Predictions of a model fitted to DFT for real and hypothetical materials

Fm-3m Co2FeAl(110) on R-3c Al2O3(0001), fit 3 by ML-r²SCAN+rVV10 with HSE06 band edges (remark: this method failed a lab check) => n-SBH 4.7 eV
hexagonal ruthenium(10-11)/rhombohedral aluminum fluoride (10-14) stack by ML-r²SCAN+rVV10 with HSE06 band edges (remark: this method failed a lab check) => n-SBH 3.7 eV
MAX-phase Zr2InN(0001)/hexagonal aluminum nitride (11-20) stack by ML-r²SCAN+rVV10 with HSE06 band edges (remark: this method failed a lab check) => n-SBH 2.2 eV
orthorhombic molybdenum digermanide (001)/rhombohedral indium fluoride (10-14) stack, fit 2 by ML-r²SCAN+rVV10 with HSE06 band edges (remark: this method failed a lab check) => n-SBH 1.1 eV